Approximate values: calculated results with some random noise added.

With the approximate HSE06 functional, the binding energy (positive if they attract) (Fermi level at mid-gap) for Si-site Be paired with C-site O (Be_Si–O_C) in 4H-SiC works out to 3.74 eV.
This section concerns Al-site Zn paired with Al-site Zr (Zn_Al–Zr_Al) in wurtzite AlN, whose binding energy (positive if they attract) (Zn_Al(-1) + Zr_Al(+1) → Zn_Al–Zr_Al(0)) in approximate HSE06 is about 0.1 eV.
For Zr-site Mg paired with Zr-site Nb (Mg_Zr–Nb_Zr) in baddeleyite (ZrO₂) (remark: the host may rearrange around Mg_Zr–Nb_Zr(+2); the host may rearrange around Mg_Zr(+1)), the binding energy (positive if they attract) (Mg_Zr(+1) + Nb_Zr(+1) → Mg_Zr–Nb_Zr(+2)) expected from approximate HSE06 is -0.21 eV.
The approximate r2SCAN binding energy (positive if they attract) (Al_Si(-1) + N_O(-1) → Al_Si–N_O(-2)) for Si-site Al paired with O-site N (Al_Si–N_O) in alpha-quartz SiO₂ (P3₂21) is -2.00 eV.
The value we adopt for the approximate HSE06 binding energy (positive if they attract) (Fermi level at the conduction band's bottom) of Ge on Zr's site next to interstitial F in monoclinic ZrO2 (P21/c) (remark: Ge_Zr–F_i can rearrange into a lower defect; F_i can rearrange into a lower defect) is about 0.03 eV.
Approximate HSE06 puts the binding energy (positive if they attract) (Al_Hf(+1) + Si_Hf(+1) → Al_Hf–Si_Hf(+2)) for Hf-site Al paired with Hf-site Si (Al_Hf–Si_Hf) in ordered Hf₀.₅Zr₀.₅O₂ (Pc, chemically ordered alloy) (remark: the host may rearrange around Al_Hf–Si_Hf(+2); the host may rearrange around Al_Hf(+1)) at about 0.6 eV.
Property: binding energy (positive if they attract) (Be_B(-1) + Mg_B(-1) → Be_B–Mg_B(-2)); system: Be on B's site next to Mg on B's site in BN (F-43m); approximate r2SCAN value: about -1.1 eV.
The predicted binding energy (positive if they attract) (Al_Ga(0) + v_Ga(0) → Al_Ga–v_Ga(0)) for Ga-site Al paired with a Ga vacancy defect (Al_Ga–Vac_Ga) in monoclinic Ga₂O₃ (remark: Al_Ga–v_Ga can rearrange into a lower defect; v_Ga can rearrange into a lower defect), using approximate r2SCAN, is 0.52 eV.
For the binding energy (positive if they attract) (P_Si(+1) + v_Si(-3) → P_Si–v_Si(-2)) for P on Si's site next to a vacancy of Si in zinc-blende SiGe (F-43m, an ordered alloy) (remark: P_Si–v_Si(-2) can rearrange into a lower defect; P_Si–v_Si can rearrange into a lower defect; P_Si(+1) can rearrange into a lower defect), the approximate r2SCAN value is 1.18 eV.
For Al-site Ca paired with Al-site Li (Ca_Al–Li_Al) in wurtzite AlN (P6₃mc) (remark: the host may rearrange around Ca_Al–Li_Al(+2)), the approximate r2SCAN binding energy (positive if they attract) (Ca_Al(+1) + Li_Al(+1) → Ca_Al–Li_Al(+2)) is 0.3 eV.
For the binding energy (positive if they attract) (Fermi level at mid-gap) of a N-on-O antisite defect paired with an O vacancy defect (N_O–Vac_O) in sinoite (Si₂N₂O), approximate HSE06 yields about 0.03 eV.
Note on B on Si's site next to N on O's site in Si2N2O (Cmc21): binding energy (positive if they attract) (B_Si(0) + N_O(+1) → B_Si–N_O(+1)) with approximate r2SCAN is about 1.2 eV.
Checked the approximate PBE0 binding energy (positive if they attract) (C_O(+1) + Si_Hf(0) → C_O–Si_Hf(+1)) for O-site C paired with Hf-site Si (C_O–Si_Hf) in ferroelectric orthorhombic HfO₂ and got about 2.55 eV.
Approximate PBE0 puts the binding energy (positive if they attract) (Hf_Al(+1) + Zn_Al(0) → Hf_Al–Zn_Al(+1)) for Hf on Al's site next to Zn on Al's site in wurtzite AlN (P63mc) at about 0.04 eV.
With the approximate PBE0 functional, the binding energy (positive if they attract) (C_O(-2) + Ti_Zr(-1) → C_O–Ti_Zr(-3)) for O-site C paired with Zr-site Ti (C_O–Ti_Zr) in m-ZrO₂ (remark: some electrons of C_O–Ti_Zr(-3) may be the host's own) works out to -0.8 eV.
We report the approximate HSE06 binding energy (positive if they attract) (Fermi level at the conduction band's bottom) for Si-site As paired with Si-site Sc (As_Si–Sc_Si) in 4H-SiC (P6₃mc) as 0.47 eV.
